Provenance: each value below was estimated by a machine-learned model emulating the named method, and none was calculated or measured. Some random noise has been added.

The surrogate DFT-r2SCAN interfacial work of separation (both surfaces relaxed, impurity retained by the one that binds it more strongly) for the In(101)/C-terminated tungsten carbide-type WC(0001) interface after the addition of a sheet density of 3.0e14 carbon atoms per cm² (remark: not checked against measurements) is 1.7 J m⁻².
The work of separation (relaxed, with the impurity staying on whichever surface gives the lower energy) that surrogate DFT-r2SCAN assigns to a layer of TiN(001) on a substrate of caesium chloride-type RuSi(110) with 1.4e15 boron atoms per square centimetre sandwiched between them (remark: not checked against measurements) is about 1.45 J m⁻².
Within the surrogate r2SCAN+rVV10 approximation, the relaxed work of separation (impurity left on the energetically preferred surface) for Nb(110)/Zr-terminated orthorhombic perovskite-type CaZrO3(010) with hydrogen at 1.06 monolayer coverage between film and substrate (remark: this method failed a lab check: a work of adhesion's change between two substrates) takes the value 1.3 J m⁻².
For the relaxed separation energy per unit area for X1 oxyorthosilicate-type La2SiO5(-101) coated with Mo(110), with 9.0e14 atoms/cm² of titanium at the boundary (remark: not checked against measurements), the surrogate DFT-r2SCAN value is about 1.59 J m⁻².
Turning to the Pt(001)/rutile-type RuO2(100) interface with 6.0e14 atoms/cm² of hydrogen (remark: not checked against measurements), the surrogate DFT-r2SCAN work of separation (relaxed separated slabs minus the joined interface, per unit area, with the impurity on its preferred side) amounts to 0.93 J m⁻².
At the surrogate r2SCAN+rVV10 level, the relaxed interfacial work of separation for Re-terminated rhenium diboride-type ReB2(0001) coated with Sb(0001), with nitrogen at an areal density of 3.4 nm^-2 at the boundary (remark: this method has passed no lab check, and failed one on pairs that react) is 1.20 J m⁻².
In the surrogate DFT-r2SCAN description of the Pd(111)/ZrO2(-111) (baddeleyite type) junction incorporating 11.3 atoms/nm² of chlorine (remark: not checked against measurements), the work of adhesion (energy per area to part the interface into relaxed surfaces, leaving the impurity where the energy is lower) is about 0.3 J m⁻².
The interfacial work of separation obtained with surrogate DFT-r2SCAN for an interface holding nitrogen at an areal density of 11.6 nm^-2 between W(110) and δ-MoN-type MoN(10-11) (remark: not checked against measurements) is 2.5 J m⁻².
Within surrogate r2SCAN+rVV10, the film-substrate work of separation (including relaxation, with the impurity remaining on the surface where it is more stable) for the NiAl(110)/FeB-type TiB(210) boundary decorated with 1.1e15 atoms/cm² of oxygen (remark: this method has passed no lab check, and failed one on pairs that react) comes to 1.08 J m⁻².
